Compound  Symmetry  System  Method  Remark  Result
Cu3Ni3Te8  R-3m  -  ML-HSE06  -  predicted VBM–CBM gap 0.00 eV
FeSn$_2$Si (iron tin silicide)  Cmcm, #63  -  ML-r²SCAN  -  predicted VBM–CBM gap 0.00 eV
B$_{15}$Co$_{58}$Si$_{27}$ glass  -  -  ML-r²SCAN  a learned potential made the glass  mass per unit volume 7.16 g/cm³
SrCuScO2S  Cmcm  O vacancy  ML-r2SCAN with HSE06 band edges  further charges may be stable  charge-state transition level (0/+) referenced to the VBM 1.51 eV